At the ML-DFT-r2SCAN level, Be2SiCN4 in P-1, #2 shows a static k value of 8. At the ML-r²SCANh level, La3MoO6 in C2, #5 shows a static k value of 15. At the ML-r²SCAN+U and HSE06 level, Sr3Ca2N3S4 in P63, #173 shows a static k value of 11. According to ML-r²SCAN and r²SCAN+rVV10, CuInSn3S8 in R3m, #160 has a static k value of 13. At the ML-DFT-r2SCAN level, Li5TaO5 in C2/c shows a static k value of 13. According to ML-DFT-r2SCAN, RbHf4Ta2N9 in Cmcm, #63 has a static k value of 21. At the ML-r²SCAN and PBEsol+U level, AgTiVO5 in C2/m, #12 shows a static k value of 32. At the ML-r²SCANh level, Ba2SrWO6 in P21/c, #14 shows a static k value of 25. According to ML-r²SCAN and r²SCAN+rVV10, RbGaGeBi2S8 in P21/c, #14 has a static k value of 19. According to ML-r²SCAN and HSE06, SrAg2GeF8 in P2/m has a static k value of 8. According to ML-r²SCAN and r²SCAN+rVV10, HgZn3S4 in Pmn21, #31 has a static k value of 10. At the ML-PBEsol+U level, Ba3SrCo4O12 in Pm, #6 shows a static k value of 18. According to ML-r²SCAN and r²SCAN+rVV10, Na(CH4ON2)Br·H2O in C2, #5 has a static k value of 4.4. According to ML-DFT-r2SCAN, ErMoN3 in C2/c, #15 has a static k value of 17. According to ML-r²SCAN and r²SCAN+rVV10, W2O3S in P-6m2, #187 has a static k value of 11. At the ML-r²SCAN and r²SCAN+rVV10 level, LuPS4 in P-1 shows a static k value of 8.